Predictions of a model fitted to DFT for known or invented materials.

With ML-r2SCAN+rVV10 with HSE06 band edges, we obtain for P-3m1 BaMg2Sb2(0001) on R-3 MgPSe3(0001) a valence band lineup (BaMg2Sb2 measured from MgPSe3) of 2.46 eV.

Calculations on Ia-3 Y2O3(110) on I4/mmm Ba2ZrO4(110), fit 2 with ML-r2SCAN+rVV10 with HSE06 band edges yield a valence band lineup (Y2O3 measured from Ba2ZrO4) of -0.45 eV.

With ML-r2SCAN+rVV10 with HSE06 band edges, we obtain for Fd-3m Si(110) on P-3m1 Ge2As2Te5(0001) a valence band lineup (Si measured from Ge2As2Te5) of -0.31 eV.

With ML-r2SCAN+rVV10 with HSE06 band edges, we obtain for ZnTe(110) grown on Cu2CdGeTe4(110) a valence band lineup (ZnTe measured from Cu2CdGeTe4) of -0.22 eV.

With ML-r2SCAN+rVV10 with HSE06 band edges, we obtain for KZnF3(110) grown on Ge(110) a valence band lineup (KZnF3 measured from Ge) of -4.75 eV.

With ML-r2SCAN+rVV10 with HSE06 band edges, we obtain for R-3m GeSb2Te4(0001) on R-3m RbYS2(0001) a valence band lineup (GeSb2Te4 measured from RbYS2) of -0.09 eV.

With ML-r2SCAN+rVV10 with HSE06 band edges, we obtain for ZnO(11-20) grown on La2O2S(0001) a valence band lineup (ZnO measured from La2O2S) of -0.42 eV.

Calculations on LiBr(100) grown on Si(110) with ML-r2SCAN+rVV10 with HSE06 band edges yield a valence band lineup (LiBr measured from Si) of -2.74 eV.

Calculations on BaS(100) grown on CdP2(110), coincidence cell 3 with ML-r2SCAN+rVV10 with HSE06 band edges yield a valence band lineup (BaS measured from CdP2) of -1.15 eV.

Calculations on WO3(001) grown on MgO(100), coincidence cell 2 with ML-r2SCAN+rVV10 with HSE06 band edges yield a valence band lineup (WO3 measured from MgO) of -1.41 eV.

With ML-r2SCAN+rVV10 with HSE06 band edges, we obtain for TiO2(101) (I41/amd) grown on BaZnOS(010) a valence band lineup (TiO2 measured from BaZnOS) of -1.81 eV.

With ML-r2SCAN+rVV10 with HSE06 band edges, we obtain for Zr2N2S(0001) grown on Bi2S3(100) a valence band lineup (Zr2N2S measured from Bi2S3) of 0.54 eV.

With ML-r2SCAN+rVV10 with HSE06 band edges, we obtain for CuInS2(110) grown on Se(10-10) a valence band lineup (CuInS2 measured from Se) of 0.13 eV.

With ML-r2SCAN+rVV10 with HSE06 band edges, we obtain for F-43m ZnTe(110) on Fm-3m CaF2(111) a valence band lineup (ZnTe measured from CaF2) of 4.98 eV.

With ML-r2SCAN+rVV10 with HSE06 band edges, we obtain for Bi2GeO5(110) grown on InGaAs2(100) [zincblende (110)] a valence band lineup (Bi2GeO5 measured from InGaAs2) of -2.52 eV.

Calculations on CaAgP(0001) grown on NaYS2(0001) with ML-r2SCAN+rVV10 with HSE06 band edges yield a valence band lineup (CaAgP measured from NaYS2) of 3.33 eV.